According to ML-r²SCAN, CsAgSi3 (Cmcm) has a resistivity at 300 K of 35.1 μΩ cm.
According to ML-r²SCAN, a CsInO2(21-30) slab (P63/mmc) (from the bulk band edges) has an ionization potential of 3.83 eV.
At the ML-r²SCAN level, a dilute solid solution of sulfur in W shows a heat of solution from its element of 2.77 eV.
At the ML-r2SCAN+rVV10 level, As18H20N4O6 (P-1) shows a hole mass of 2.90 m_e.
At the ML-r²SCAN level, crystalline Ti3Ir/HfO2 (remark: a learned potential made the glass) shows a unrelaxed work of separation of 4.31 J/m².
According to ML-r²SCAN, a Fe2GaB2(201) slab (Cmmm) has a surface energy of 1.64 J/m2.
According to ML-HSE, Ta2WMo2O14 (P1) has a predicted band gap of 3.32 eV.
According to ML-HSE06 + spin-orbit coupling, an Al0.5Ga0.5As0.25Sb0.75/InP heterostructure on GaSb(110) (remark: this method failed a lab check) has a hole barrier from the first layer into the second of 0.60 eV.
At the ML-r2SCAN+rVV10 level, amorphous Si32Ga32Ge17Te19 (remark: a learned potential made the glass) shows a Young's modulus of 71 GPa.
At the ML-r2SCAN+rVV10 with HSE06 band edges level, CuZn(110) on KCl(001) (rock salt structure) shows an electron barrier of 3.38 eV.
According to ML-r2SCAN+rVV10, amorphous Hf0.44Ti0.41Sc0.15O1.93 (remark: a learned potential made the glass) has a density of 6.53 g/cm³.
At the ML-r2SCAN+rVV10 with HSE06 band edges level, a film of CuAl2(110) on CaCrO4(100) (remark: this method failed a lab check) shows an electron barrier of 0.25 eV.